Machine-learning estimates, not calculations

| Formula | Symmetry | System | Method | Remark | Result |
|---|---|---|---|---|---|
| GaN | P63mc | interstitial Ti diffusion, wurtzite, charge +4 | estimated r2SCAN | - | rate-limiting migration barrier 1.73 eV |
| bixbyite In2O3 | - | Ag_In-Hf_In complex | surrogate HSE06 | - | binding energy with the Fermi level at mid-gap 0.84 eV |
| monoclinic ZrO2 | - | 1NN complex of a single C interstitial with the Ga_Zr substitutional defect | ML-predicted HSE06 | shallow levels aren't counted | location of ε(+3/+1) above the valence band edge 3 eV |
| β-Ga2O3 | C2/m | nearest-neighbor pair of interstitial O and a Ni atom at an interstitial site | ML-HSE06 | shallow levels aren't counted | transition level for +2/0 relative to the VBM 2.21 eV |
| monoclinic HfO2 | - | substitutional molybdenum on the hafnium sublattice paired with interstitial hydrogen | ML-predicted HSE06 | - | binding energy of the pair in charge state +3 -0.36 eV |
| 4H-SiC | - | nearest-neighbor pair of substitutional S on the C sublattice and O on the Si site | surrogate HSE06 | shallow levels aren't counted | ε(+2/+1) referenced to the valence band edge 1.74 eV |
| TaC | Fm-3m | Ge_C bound to a nearest-neighbour C vacancy, rock-salt | estimated r2SCAN | - | migration barrier 4.1 eV |
| wurtzite BeO | P63mc | complex of the Cd-on-Be substitution and O at an interstitial site at nearest-neighbour separation | ML-estimated HSE06 | - | pair binding energy at total charge -2 0.94 eV |
| wurtzite AlN | - | Cd_Al substitutional defect paired with one O atom in an interstitial position at nearest-neighbour distance | ML-predicted HSE06 | shallow levels aren't counted | (0/-1) level measured from the valence band maximum 1.35 eV |
| zinc-blende AlAs | - | Br_int [+1] | ML-estimated r2SCAN | - | migration enthalpy 1.3 eV |
| zinc-blende CdTe | - | F substituting for Te paired with an extra, interstitial K atom | ML-estimated HSE06 | shallow levels aren't counted | transition level above valence band (+2/0) 1.08 eV |
| α-Al2O3 | R-3c | C on Al's site next to Li on Al's site | ML-estimated HSE06 | shallow levels aren't counted | transition level for -1/-2 relative to the VBM 5.78 eV |
| diamond | - | S on C's site next to interstitial Fe | estimated HSE06 | - | complex binding energy for total charge +2 -0.12 eV |
| crystalline InGaZnO4, with Ga and Zn ordered in rows | - | Cd on Ga's site next to Sn on Zn's site | estimated HSE06 | - | binding energy (positive if they attract) (Cd_Ga(-1) + Sn_Zn(+2) → Cd_Ga–Sn_Zn(+1)) 0.74 eV |
| Cu2O | Pn-3m | W(i) in the +3 charge state, cuprite | ML-predicted r2SCAN | - | long-range migration barrier 1.28 eV |
| diamond cubic Si | Fd-3m | 1NN complex of interstitial Cu with the As_Si substitutional defect | surrogate HSE06 | - | binding energy in the neutral charge state 0.43 eV |
| quartz-type GeO2 | - | C_O-Si_Ge complex | estimated HSE06 | - | complex binding energy, C_O(+2) + Si_Ge(0) → C_O–Si_Ge(+2) 0.09 eV |
| rutile SnO2 | P42/mnm | Te at a site normally held by O and the As-on-O substitution on neighbouring sites | ML-HSE06 | - | binding energy in the neutral charge state 0.78 eV |
| ZnTe | F-43m | Ti substituting for Zn in the first coordination shell of Cd at a site normally held by Zn | ML-HSE06 | - | binding energy at E_F = mid-gap 0.1 eV |
| HfZrO4 | Pc | Ge in place of one Hf atom next to Y on the Zr site, an ordered alloy | ML-HSE06 | - | fixed-charge binding energy (q = 0) 0.41 eV |
| MgO | Fm-3m | complex of one C atom in place of a host Mg atom and one Nb atom in place of a host Mg atom at nearest-neighbour separation | ML-predicted HSE06 | - | energy lowering upon pairing, C_Mg(-1) + Nb_Mg(0) → C_Mg–Nb_Mg(-1) 2.6 eV |
| litharge-type SnO | - | Na on Sn's site next to S on O's site | ML-estimated HSE06 | - | binding energy (positive if they attract) (Na_Sn(-1) + S_O(0) + 2 h⁺ → Na_Sn–S_O(+1)) 0.64 eV |
| anatase TiO2 | - | complex of substitutional Al on the Ti sublattice and Ge substituting for Ti | ML-predicted HSE06 | - | binding energy of the neutral pair 0.12 eV |
| α-quartz SiO2 | - | Fe occupying one Si site and P on the Si sublattice on neighbouring sites | estimated HSE06 | - | binding energy with the Fermi level at the valence band's top -0.63 eV |
| hexagonal La2O3 | P-3m1 | In_La-Cr_i complex | estimated HSE06 | shallow levels aren't counted | energy of the +2/+1 transition above the valence band top 2.91 eV |
| diamond-cubic Ge | Fd-3m | nearest-neighbour configuration of Ga occupying one Ge site and the Be-on-Ge substitution | estimated HSE06 | - | charge-conserving binding energy for Be_Ge(-2) + Ga_Ge(-1) → Be_Ge–Ga_Ge(-3) -0.84 eV |
| h-BN | - | nearest-neighbour configuration of the Al_B substitutional defect and the Na-on-B substitution | estimated HSE06 | - | binding energy (positive if they attract) (Al_B(0) + Na_B(-1) → Al_B–Na_B(-1)) 0.83 eV |
| GaP | - | Na_Ga bound to a nearest-neighbour Ga vacancy in the -5 charge state, zinc-blende | ML-estimated HSE06 | - | kinetic barrier to long-range diffusion 2.17 eV |
| zinc-blende InP | - | Se on the P site paired with a P vacancy, q = -2 | ML-estimated HSE06 | - | migration barrier 2.45 eV |
| fluorite CeO2 | - | Ge_Ce-Na_Ce complex | surrogate HSE06 | - | charge-conserving binding energy for Ge_Ce(0) + Na_Ce(-1) → Ge_Ce–Na_Ce(-1) 0.76 eV |
| zinc-blende GaAs | - | B_Ga-Nb_Ga complex | ML-predicted HSE06 | - | reaction energy gain for B_Ga(0) + Nb_Ga(+1) → B_Ga–Nb_Ga(+1) 0.03 eV |
| In0.5Ga0.5As, with In and Ga in alternate (001) planes (the real alloy is mostly random) | - | nearest-neighbor pair of Na replacing a Ga atom and Ca on the Ga site | ML-predicted HSE06 | - | binding energy (positive if they attract) (Ca_Ga(-1) + Na_Ga(0) → Ca_Ga–Na_Ga(-1)) 0.14 eV |